Bi2CuGeO6 (P2_1/c), Sn substituting for Bi, at the defect's most favorable μ limit
functional: ML-r²SCAN with HSE06 band edges
remark: further charges may be stable
formation energy for EF in the middle of the band gap: 1.6 eV

PtSi64 (R-3m), H interstitial defect
functional: an ML model of the study of a defect (r²SCAN, against HSE06's band edges)
remark: further charges may be stable
E_form (mid-gap Fermi level, growth conditions favoring the defect): 1.5 eV

Ag2CdSiTe2Se2 (C2), F on Se's site, in the growth that favours it most
functional: ML-r²SCAN+rVV10 with HSE06 band edges
remark: further charges may be stable
formation energy for EF in the middle of the band gap: 1.4 eV

RbSi2P3 (C2/c), P-on-Rb antisite defect, at the defect's most favorable μ limit
functional: ML-r²SCAN with HSE06 band edges
remark: further charges may be stable
formation energy for EF in the middle of the band gap: 1.6 eV

PtP2O6 (Pmna), N substituting for O, at the defect's most favorable μ limit
functional: ML-r²SCAN with HSE06 band edges
remark: further charges may be stable
formation energy for EF in the middle of the band gap: 2.2 eV

Bi2ZnZrO6 (Cmc2_1), F interstitial defect
functional: an ML model of the study of a defect (r²SCAN, against HSE06's band edges)
remark: further charges may be stable
E_form (mid-gap Fermi level, growth conditions favoring the defect): 0.6 eV

Sr3Sc2O6 (I4/mmm), Mg on Sr's site, in the growth that favours it most
functional: ML-r²SCAN with HSE06 band edges
remark: further charges may be stable
formation energy for EF in the middle of the band gap: 1.2 eV

SrSiN2 (P21/c), Y on Sr's site
functional: an ML model of the study of a defect (r²SCAN, against HSE06's band edges, with one trapped carrier's self-interaction removed)
remark: further charges may be stable
E_form (mid-gap Fermi level, growth conditions favoring the defect): 0.6 eV